monolayer GaS on an Al(110) electrode was studied in ML-r2SCAN+rVV10, where its unrelaxed work of separation equals 0.32 J/m².

Within ML-r2SCAN+rVV10, monolayer MoS₂ on a Ti₂CCl₂ electrode is found to have a unrelaxed work of separation of 0.30 J/m².

Within ML-r2SCAN+rVV10, monolayer MoSe₂ on a PdTe₂ electrode is found to have a unrelaxed work of separation of 0.29 J/m².

Within ML-r2SCAN+rVV10, monolayer BiOI on ZrSiTe is found to have a unrelaxed work of separation of 0.22 J/m².

monolayer Bi₂Te₃ on a Pd(111) electrode was studied in ML-r2SCAN+rVV10, where its unrelaxed work of separation equals 1.86 J/m².

Within ML-r2SCAN+rVV10, monolayer GaSe on a Co(0001) electrode is found to have a unrelaxed work of separation of 0.81 J/m².

monolayer SnS₂ on a Cr(110) electrode was studied in ML-r2SCAN+rVV10, where its unrelaxed work of separation equals 7.60 J/m².

monolayer GeS on a Ru(101̄1) electrode was studied in ML-r2SCAN+rVV10, where its unrelaxed work of separation equals 3.54 J/m².